ML-hybrid DFT (HSE06) gives amorphous Si13Sb6Te50Se31 (remark: a learned potential made the glass) a predicted gap without tail states of 1.60 eV. ML-DFT (r2SCAN) predicts that non-crystalline AlO0.83N0.45 (remark: a learned potential made the glass) has a predicted gap with tail states of 2.93 eV. ML-hybrid DFT (HSE06) predicts that a-Sc-Si-Al-O (cation ratio Sc:Si:Al = 55:27:18) (remark: a learned potential made the glass) has a predicted gap with tail states of 5.44 eV. ML-hybrid DFT (HSE06) gives a-Al-La-Ta-Si-O (cation ratio Al:La:Ta:Si = 58:18:15:9) (remark: a learned potential made the glass) a predicted gap with tail states of 5.33 eV. ML-r²SCAN+D3 predicts that amorphous silicon-arsenic-antimony-tellurium-selenium (7 at.% Si, 9 at.% As, 16 at.% Sb, 13 at.% Te and 55 at.% Se) (remark: a learned potential made the glass) has a predicted gap without tail states of 1.48 eV. ML-DFT (r2SCAN) gives a-Zn21.1Sr14Zr11.7O42.6N10.6 (remark: a learned potential made the glass) a predicted gap with tail states of 2.55 eV. ML-hybrid DFT (HSE06) gives amorphous Y-doped SiO2 (5 cation % Y) (remark: a learned potential made the glass) a predicted gap with tail states of 6.26 eV. ML-DFT (r2SCAN) gives a-Mg36.6Si12.2O31.8N19.5 (remark: a learned potential made the glass) a predicted gap with tail states of 2.61 eV. ML-r²SCAN+D3 predicts that amorphous silicon-tellurium (19 at.% Si and 81 at.% Te) (remark: a learned potential made the glass) has a predicted gap without tail states of 1.11 eV. ML-r²SCAN+D3 predicts that amorphous arsenic-antimony-tellurium-sulfur (26 at.% As, 19 at.% Sb, 46 at.% Te and 9 at.% S) (remark: a learned potential made the glass) has a predicted gap without tail states of 1.06 eV. ML-hybrid DFT (HSE06) gives amorphous gallium-germanium-tellurium (12 at.% Ga, 28 at.% Ge and 60 at.% Te) (remark: a learned potential made the glass) a predicted gap without tail states of 1.31 eV. ML-hybrid DFT (HSE06) predicts that a-Si28.3Mg5.5Sc2.9O57N6.3 (remark: a learned potential made the glass) has a predicted gap with tail states of 4.87 eV. ML-hybrid DFT (HSE06) predicts that amorphous germanium-antimony-tellurium-selenium-sulfur (22 at.% Ge, 20 at.% Sb, 37 at.% Te, 4 at.% Se and 17 at.% S) (remark: a learned potential made the glass) has a predicted gap without tail states of 1.51 eV. ML-DFT (r2SCAN) predicts that a-Si20.8Ti9.1La7.9O43.6N18.7 (remark: a learned potential made the glass) has a predicted gap with tail states of 2.28 eV. ML-DFT (r2SCAN) gives a-Al-Sc-Ti-Si-O (cation ratio Al:Sc:Ti:Si = 54:36:7:3) (remark: a learned potential made the glass) a predicted gap with tail states of 3.43 eV. ML-DFT (r2SCAN) gives amorphous Ta84Al16 oxynitride with 40% N (remark: a learned potential made the glass) a predicted gap with tail states of 2.47 eV. ML-hybrid DFT (HSE06) predicts that a-La-Si-Ti-O (cation ratio La:Si:Ti = 61:27:12) (remark: a learned potential made the glass) has a predicted gap with tail states of 5.03 eV. ML-hybrid DFT (HSE06) gives amorphous Ge61Ta22Ti17 oxide (remark: a learned potential made the glass) a predicted gap with tail states of 4.68 eV. ML-hybrid DFT (HSE06) gives amorphous Y52Ga48 oxide (remark: a learned potential made the glass) a predicted gap with tail states of 4.62 eV. ML-r²SCAN+D3 gives amorphous gallium-magnesium-antimony-tellurium (25 at.% Ga, 9 at.% Mg, 14 at.% Sb and 52 at.% Te) (remark: a learned potential made the glass) a predicted gap without tail states of 1.37 eV. ML-hybrid DFT (HSE06) gives amorphous arsenic-antimony-sulfur (22 at.% As, 26 at.% Sb and 52 at.% S) (remark: a learned potential made the glass) a predicted gap without tail states of 2.24 eV. ML-DFT (r2SCAN) gives a-Si18.7Y10.9Al7.4Ti2O45.1N15.9 (remark: a learned potential made the glass) a predicted gap with tail states of 2.81 eV. ML-DFT (r2SCAN) gives a-Si25.8Al10.5Y1.1O50.1N12.5 (remark: a learned potential made the glass) a predicted gap with tail states of 3.84 eV. ML-r²SCAN+D3 gives amorphous gallium-silicon-selenium-sulfur (8 at.% Ga, 10 at.% Si, 74 at.% Se and 8 at.% S) (remark: a learned potential made the glass) a predicted gap without tail states of 1.55 eV. ML-DFT (r2SCAN) predicts that a-Si29.6Y9.4O36.6N24.4 (remark: a learned potential made the glass) has a predicted gap with tail states of 3.54 eV. ML-hybrid DFT (HSE06) predicts that amorphous gallium-germanium-arsenic-tellurium-sulfur (12 at.% Ga, 20 at.% Ge, 28 at.% As, 5 at.% Te and 35 at.% S) (remark: a learned potential made the glass) has a predicted gap without tail states of 1.96 eV. ML-DFT (r2SCAN) gives amorphous Mg53Si38Al6V3 oxide (remark: a learned potential made the glass) a predicted gap with tail states of 3.78 eV. ML-hybrid DFT (HSE06) predicts that a-Mg-Ti-La-O (cation ratio Mg:Ti:La = 42:29:29) (remark: a learned potential made the glass) has a predicted gap with tail states of 4.65 eV. ML-DFT (r2SCAN) predicts that a-Si-La-Al-O (cation ratio Si:La:Al = 57:27:16) (remark: a learned potential made the glass) has a predicted gap with tail states of 4.46 eV. ML-hybrid DFT (HSE06) predicts that a-Si20.1Y15.8Ti3.6O39.3N21.2 (remark: a learned potential made the glass) has a predicted gap with tail states of 3.51 eV. ML-hybrid DFT (HSE06) predicts that amorphous Ge38S6Te30Se26 (remark: a learned potential made the glass) has a predicted gap without tail states of 1.56 eV. ML-DFT (r2SCAN) predicts that a-Ti-Sc-Sr-O (cation ratio Ti:Sc:Sr = 44:39:17) (remark: a learned potential made the glass) has a predicted gap with tail states of 3.36 eV.